Machine-learning estimates, not calculations

Compound  Symmetry  System  Method  Result
m-zirconia  -  complex formed by an interstitial Na atom and Zr-site Nb  ML-predicted HSE06 hybrid DFT  binding energy (positive if they attract) (Nb_Zr(-1) + Na_i(+1) → Nb_Zr–Na_i(0)) 0.47 eV
2H-aluminum nitride  -  complex formed by an Al monovacancy and Al-site W  surrogate HSE06 hybrid DFT  binding energy (positive if they attract) (W_Al(+1) + v_Al(-2) → W_Al–v_Al(-1)) 2.99 eV
beta-silicon nitride  -  complex formed by N-site P and N-site As  ML-estimated HSE06 hybrid DFT  binding energy (positive if they attract) (As_N(+1) + P_N(0) → As_N–P_N(+1)) 0.68 eV
α-Al2O3  R-3c  S on O's site next to Zn on Al's site  estimated HSE06 hybrid DFT  binding energy (positive if they attract) (S_O(0) + Zn_Al(-1) → S_O–Zn_Al(-1)) 0.35 eV